Estimates for ideal, clean interfaces

| compound | functional | remark | separation work [J/m^2] |
|---|---|---|---|
| Rb₂PtC₂(101̄0)/BaO₂(001) | surrogate r²SCAN+rVV10 | - | 0.3 |
| IrO₂(100)/YCu₅(112̄1) | surrogate r²SCAN+rVV10 | - | 3.41 |
| Cmcm ScSi(010) on Amm2 BaTiO3(010) | surrogate r²SCAN+rVV10 | this method failed a lab check: work of separation | 1.49 |
| P-3m1 Ag2F(10-10) on I4/mmm Ca4As2O(001) | surrogate r²SCAN+rVV10 | this method failed a lab check: work of separation | 1.91 |